ML estimates for possibly hypothetical materials (not simulated directly)

When amorphous germanium magnesium calcium oxynitride (Mg/(Ge+Mg+Ca) = 0.09, Ca/(Ge+Mg+Ca) = 0.05, N/(N+O) = 0.21) is calculated with ML-DFT (r2SCAN) (remark: a learned potential made the glass), the formation energy per atom is -1.83 eV/atom.
We ran ML-DFT (r2SCAN) on amorphous silicon tantalum oxynitride (Ta/(Si+Ta) = 0.36, N/(N+O) = 0.26) (remark: a learned potential made the glass) and found that its formation energy per atom is -2.34 eV/atom.